Neural-network predictions for materials that may not exist

When RuSSe (space group Fdd2) is calculated with ML-r2SCAN meta-GGA, the predicted Eg^dir (with SOC) is 0.94 eV.

We ran ML-r2SCAN meta-GGA on orthorhombic Si₃Ni₄As₄ (space group Immm) and found that its interband contribution to ε2 at 5 eV is 11.2.